Formula	Theory	Remark	Result
amorphous Si53Ca29B13W5 oxynitride with 46% N	ML-r2SCAN+rVV10	a learned potential made the glass	formation energy E_f -2.15 eV/atom
Yb3Ge5 on AlSb(001)	ML-r2SCAN with HSE06 band edges	this method failed a lab check	Schottky barrier height for electrons 0.67 eV
amorphous Hf44Si37Ta19 oxide	ML-r2SCAN+rVV10	a learned potential made the glass	density ρ 6.23 g/cc
AlP0.75As0.25/GaSb0.75P0.25 interface (substrate: Cd0.125Mg0.875S0.9375Se0.0625(001))	ML-HSE06 + SOC	this method failed a lab check	Ev(AlAs0.25P0.75) - Ev(GaP0.25Sb0.75) -1.58 eV